Compound & Symmetry & Functional & Remark & Predicted band gap [eV] \\
\hline
Ca$_{2}$Bi$_{2}$SbS & Cmc2$_{1}$ & ML-DFT-r2SCAN & - & 0.00 \\
Ag$_{2}$Sc$_{2}$Te$_{3}$Se & C2 & ML-r2SCAN+rVV10 & - & 1.15 \\
Cu$_{12}$Ga & R$\bar{3}$ & ML-DFT-r2SCAN & - & 0.00 \\
FrInHP$_{3}$O$_{10}$ & C2 & ML-DFT-r2SCAN & - & 5.17 \\
KMnScCl6 & P-31c & ML-r2SCAN+rVV10 & - & 3.14 \\
C10H6N4O5Zn & P-1 & ML-r2SCAN+D4 & - & 2.84 \\
V$_{8}$Zn & R$\bar{3}$ & ML-DFT-r2SCAN & - & 0.00 \\
Ni$_{3}$ZnN & P6$_{3}$/mmc & ML-DFT-r2SCAN & - & 0.00 \\
MgIn$_{2}$Se$_{2}$S$_{2}$ & P2/m & ML-r2SCAN+rVV10 & - & 1.45 \\
Cs$_{8}$Ag$_{3}$Cl$_{4}$ & C2/m & ML-r2SCAN+rVV10 & - & 0.00 \\
Sr$_{3}$Ag$_{3}$Au & C2/m & ML-DFT-r2SCAN & - & 0.00 \\
BaCu$_{3}$Se$_{4}$ & I$\bar{4}$2m & ML-DFT-r2SCAN & - & 0.00 \\
Nd2Mg3Zn3Se9 & P-1 & ML-DFT-r2SCAN & 4f levels left out & 1.96 \\
Mg$_{4}$Mn$_{12}$Ag$_{15}$Os$_{4}$Ru$_{5}$ & R3 & ML-DFT-r2SCAN & - & 0.00 \\
Y$_{3}$Ni$_{2}$In$_{3}$ & C2/m & ML-DFT-r2SCAN & - & 0.00 \\
Zr$_{2}$IrIn & P4/mmm & ML-DFT-r2SCAN & - & 0.00 \\